Throughout this document, values are a machine-learned model's estimates of what the named functional would produce, not calculations or measurements. Some random noise has been added.

With exchange and correlation described by surrogate r2SCAN, the work of separation for a film of In(101) on fluorite-type NiSi2(110) with an amount of F equivalent to 1.30 ML at the interface (remark: not checked against measurements) is 0.14 J/m2.
This section concerns rhombohedral perovskite-type LaAlO3(10-10) coated with NiAl(110), with H at a coverage of 1/4 ML at the boundary (remark: this method failed a lab check: a work of adhesion's change between two substrates), whose relaxed work of adhesion in surrogate r2SCAN+rVV10 is 0.95 J/m2.
The work of adhesion (energy per area to part the interface into relaxed surfaces, leaving the impurity where the energy is lower) obtained with surrogate r2SCAN for MoO2(010) (tugarinovite structure) coated with Nb(110), with Ti at an areal density of 6.8 nm^-2 at the boundary (remark: not checked against measurements) is 2.0 J/m2.
For a system consisting of In(101) on MoSi-ended Mo3Si(001) (A15 structure) with 1.3e15 Cr atoms per square centimetre trapped beneath the film (remark: not checked against measurements), the surrogate r2SCAN work of separation (relaxed separated slabs minus the joined interface, per unit area, with the impurity on its preferred side) is 3.28 J/m².
[surrogate r2SCAN+rVV10] The relaxed separation energy per unit area for ZrN(110) (rock salt structure) covered first with 5.6 atoms/nm² of B and then with Mo(110) (remark: this method has passed no lab check, and failed one on pairs that react) is 4.6 J/m2.
Next is the Cd(0001)/B-ended AlB2(0001) (aluminium diboride structure) interface after the addition of 12.9 atoms of Si per square nanometre (remark: this method has passed no lab check, and failed one on pairs that react), where surrogate r2SCAN+rVV10 puts the relaxed separation energy per unit area at about 0.9 J/m².
The table lists the surrogate r2SCAN+rVV10 impurity-modified work of separation for the Na(110)/C54-type TiSi2(001) interface after the addition of a sheet density of 5.1e14 O atoms per cm² (remark: this method has passed no lab check, and failed one on pairs that react) as about 1.3 J/m².
The surrogate r2SCAN+rVV10 relaxed interfacial work of separation for a film of Ca(111) on C-ended WC(0001) (tungsten carbide structure) with an amount of N equivalent to 1.86 ML at the interface (remark: this method has passed no lab check, and failed one on pairs that react) is about 3.5 J/m2.
The surrogate r2SCAN work of adhesion (energy per area to part the interface into relaxed surfaces, leaving the impurity where the energy is lower) for orthorhombic perovskite-type LaScO3(100) coated with Cu(111), with Cr at 4.4 atoms per nm² at the boundary (remark: not checked against measurements) is 1.0 J/m2.
The relaxed work of adhesion obtained with surrogate r2SCAN+rVV10 for NiAl(110) on MnP-type NiSi(111) with 4.4e14 B atoms per square centimetre trapped beneath the film (remark: this method has passed no lab check, and failed one on pairs that react) is 3.0 J/m².
